Estimates for ideal, clean interfaces

At the estimated r2SCAN+rVV10 level, Pm-3m VRh3(111) on Fm-3m Rb2S(111) (remark: this method failed a lab check: work of separation) shows a work of separation of 0.5 J/m².
According to estimated r2SCAN+rVV10, Ba(110) on CaF2(111) (fluorite structure) (remark: this method failed a lab check: a work of adhesion's change between two substrates) has a work of separation of 0.4 J/m².
At the estimated r2SCAN+rVV10 level, a hexagonal Ti2AlC(0001)/tetragonal Ba2ZnN2(001) stack (remark: this method failed a lab check: work of separation) shows a work of separation of 1.1 J/m².
According to estimated r2SCAN+rVV10, an orthorhombic PtF4(010)/tetragonal ScPO4(110) stack has a work of separation of 0.9 J/m².
At the estimated r2SCAN+rVV10 level, Cmcm NiB(010) on Fm-3m LuS(100) shows a work of separation of 2.1 J/m².
At the estimated r2SCAN+rVV10 level, a tetragonal Ta2Se(001)/monoclinic Y2Si2O7(110) stack (remark: this method failed a lab check: work of separation) shows a work of separation of 0.4 J/m².
At the estimated r2SCAN+rVV10 level, a cubic CoSi(110)/cubic PbS(110) stack (remark: this method failed a lab check: work of separation) shows a work of separation of 1.4 J/m².
At the estimated r2SCAN+rVV10 level, a hexagonal Hf2S(0001)/cubic AlAs(100) stack (remark: this method failed a lab check: work of separation) shows a work of separation of 2.8 J/m².
At the estimated r2SCAN+rVV10 level, a tetragonal TaO2(110)/orthorhombic Ag5SbS4(110) stack (remark: this method failed a lab check: work of separation) shows a work of separation of 1 J/m².
At the estimated r2SCAN+rVV10 level, a cubic antiperovskite K3OI(100)/rhombohedral KDyS2(10-14) stack shows a work of separation of 0.7 J/m².
According to estimated r2SCAN+rVV10, Fm-3m SnF3(100) on I-42d MgSiAs2(001) has a work of separation of 1.8 J/m².
According to estimated r2SCAN+rVV10, a GdFeO3-type SrRuO3(010)/cubic Ge(100) stack (remark: this method failed a lab check: work of separation) has a work of separation of 2.2 J/m².
At the estimated r2SCAN+rVV10 level, a tetragonal NbAs(103)/orthorhombic Pd2B(110) stack shows a work of separation of 1.9 J/m².
At the estimated r2SCAN+rVV10 level, a polar orthorhombic ZrO2(100)/cubic C(100) stack shows a work of separation of 2.8 J/m².
At the estimated r2SCAN+rVV10 level, Sb(0001) bonded to TaN-terminated Ta2N(10−11) (ε-Fe2N type) (remark: this method has passed no lab check, and failed one on pairs that react) shows a work of separation of 1.5 J/m².
According to estimated r2SCAN+rVV10, P3121 IrGe4(0001) on P63/mmc Re(0001) has a work of separation of 3.6 J/m².
At the estimated r2SCAN+rVV10 level, a cubic HoTl(111)/monoclinic Ta2O5(110) stack (remark: this method failed a lab check: work of separation) shows a work of separation of 2.2 J/m².
At the estimated r2SCAN+rVV10 level, a tetragonal K2UO4(001)/tetragonal BaTiO3(100) stack shows a work of separation of 0.7 J/m².
According to estimated r2SCAN+rVV10, V(110) bonded to TiO2(001) (anatase structure) (remark: this method failed a lab check: a work of adhesion's change between two substrates) has a work of separation of 3 J/m².
At the estimated r2SCAN+rVV10 level, La(111) bonded to B-terminated TaB2(0001) (aluminium diboride type) (remark: this method has passed no lab check, and failed one on pairs that react) shows a work of separation of 3.8 J/m².
At the estimated r2SCAN+rVV10 level, a rhombohedral Bi4Se3(0001)/hexagonal BaAg5(0001) stack shows a work of separation of 1.1 J/m².
At the estimated r2SCAN+rVV10 level, a hexagonal TaSi2(0001)/rhombohedral RbTbSe2(10-14) stack (remark: this method failed a lab check: work of separation) shows a work of separation of 1 J/m².
At the estimated r2SCAN+rVV10 level, a tetragonal NbP(101)/L12 ThRh3(100) stack shows a work of separation of 5 J/m².
At the estimated r2SCAN+rVV10 level, CoAl(110) bonded to NaTaO3(001) (orthorhombic perovskite type) (remark: this method failed a lab check: a work of adhesion's change between two substrates) shows a work of separation of 1 J/m².